Approximate values from a learned model for real and hypothetical materials

1. Th6BeS12 (space group R-3): ML-PBEsol estimated energy band gap 0.00 eV